Task: estimate the ML-r2SCAN result for a neutral V<sub>Fe</sub> center in Ba-Sc-Fe compound BaSc<sub>2</sub>Fe<sub>3</sub> (space group P4/mmm) (Fe-rich chemical potentials).
Answer: E<sub>form</sub> 0.47 eV

Task: estimate the ML-r2SCAN result for the Sr-Ag-Zn compound Sr<sub>2</sub>AgZn<sub>3</sub> (space group Imm2).
Answer: predicted band-gap energy 0.00 eV